Q: What does ML-r²SCAN+rVV10 give for amorphous Si0.73Ba0.17Zr0.1OxNy (N/(N+O) = 0.16) (remark: a learned potential made the glass)?
A: The formation energy is -2.79 eV/atom.

Q: What does ML-r²SCAN give for amorphous Mo73La19Zr6W2 (remark: a learned potential made the glass)?
A: The formation energy is 0.33 eV/atom.

Q: What does ML-r²SCAN+rVV10 give for amorphous Si0.8Mg0.2OxNy (N/(N+O) = 0.69) (remark: a learned potential made the glass)?
A: The formation energy is -1.63 eV/atom.

Task: estimate the ML-r²SCAN+rVV10 result for a-Si20.4Na10.4Y9.2O59.9 (remark: a learned potential made the glass).
Answer: formation energy -3.09 eV/atom